Learned estimates of DFT results for real and hypothetical materials (not simulated directly):

Within ML-r2SCAN meta-GGA, triclinic Tb<sub>2</sub>Cu(SO<sub>4</sub>)<sub>2</sub>(TeO<sub>3</sub>)<sub>2</sub> in P-1, #2 is found to have an elastic anisotropy index Aᵁ of 1.2.

tetragonal La<sub>3</sub>Al<sub>2</sub> in P4<sub>2</sub>/mnm, #136 was studied in ML-r2SCAN meta-GGA, where its elastic anisotropy index Aᵁ equals 0.26.

Within ML-r2SCAN meta-GGA, KTiSe2 in P43 is found to have an elastic anisotropy index Aᵁ of 1.1.

monoclinic Sr<sub>4</sub>Ti<sub>4</sub>O<sub>11</sub> in P2<sub>1</sub>/m, #11 was studied in ML-r2SCAN+U, where its elastic anisotropy index Aᵁ equals 0.15.

Within ML-r2SCAN meta-GGA, rhombohedral NaBO<sub>2</sub> in R-3c, #167 is found to have an elastic anisotropy index Aᵁ of 2.8.

Within ML-r2SCAN meta-GGA, cubic CaPt<sub>4</sub>Ge<sub>12</sub> in Im-3, #204 is found to have an elastic anisotropy index Aᵁ of 3.

Ba2Ru3GaAl4 in P-4m2 was studied in ML-r2SCAN meta-GGA, where its elastic anisotropy index Aᵁ equals 1.1.

orthorhombic Y<sub>10</sub>NiPt<sub>3</sub> in Cmcm, #63 was studied in ML-r2SCAN meta-GGA, where its elastic anisotropy index Aᵁ equals 0.3.

Within ML-r2SCAN+U, monoclinic ZnFeNbO<sub>4</sub>Cl<sub>2</sub> in Pm, #6 is found to have an elastic anisotropy index Aᵁ of 2.3.

Within ML-r2SCAN meta-GGA, orthorhombic ScAlGa in Imma, #74 is found to have an elastic anisotropy index Aᵁ of 0.06.

Within ML-r2SCAN meta-GGA, Ti4InPAs2 in P-6m2 is found to have an elastic anisotropy index Aᵁ of 0.5.

monoclinic ZrW<sub>2</sub>O<sub>8</sub> in C2/c, #15 was studied in ML-r2SCAN meta-GGA, where its elastic anisotropy index Aᵁ equals 0.9.